Rh(111)/CeO<sub>2</sub>(111) stack | ML-r2SCAN+rVV10 (remark: this method failed a lab check) | W<sub>sep</sub> 1.79 J m-2
Ir(111)/HfC(001) stack | ML-r2SCAN+rVV10 (remark: this method failed a lab check) | W<sub>sep</sub> 3.53 J m-2
CuPd(110)/MgWO<sub>4</sub>(010) stack | ML-r2SCAN+rVV10 (remark: this method failed a lab check) | W<sub>sep</sub> 0.79 J m-2
In(101)/Mg-terminated KMgF<sub>3</sub>(001) stack | ML-r2SCAN+rVV10 (remark: this method failed a lab check) | W<sub>sep</sub> 0.33 J m-2